Surrogate-model predictions

Compound	Functional	Interface separation energy [J/m²]
rhombohedral Ti₅Al₂C₃(0001)/orthorhombic CaAg(010) interface	ML-estimated r2SCAN+rVV10	2
MgCu2-type HfMo₂(100)/tetragonal Ir₃Si(001) interface	ML-estimated r2SCAN+rVV10	6